Estimates from a network trained on simulations for possibly hypothetical materials (not calculations).

orthorhombic BiBa2RbO5 in Immm by ML-r2SCAN with spin–orbit coupling => conduction spin splitting 0.0 meV
monoclinic InS in Pm by ML-r2SCAN with spin–orbit coupling => conduction spin splitting 7.7 meV
monoclinic ReAg2Cl6 in C2/m by ML-r2SCAN with spin–orbit coupling => conduction spin splitting 0.0 meV
orthorhombic In5K6Cs9Sb10 in Ibam by ML-r2SCAN with spin–orbit coupling => conduction spin splitting 0.0 meV
rhombohedral OsNa4O6 in R-3c by ML-r2SCAN with spin–orbit coupling => conduction spin splitting 0.0 meV
tetragonal Sr2Cl3Br in P4/mbm by ML-r2SCAN with spin–orbit coupling => conduction spin splitting 0.0 meV
triclinic Cd2RbKGe2O6F2 in P-1 by ML-r2SCAN with spin–orbit coupling => conduction spin splitting 0.0 meV
rhombohedral HgGa12Be2Sb12Te3 in R3m by ML-r2SCAN with spin–orbit coupling => conduction spin splitting 0.5 meV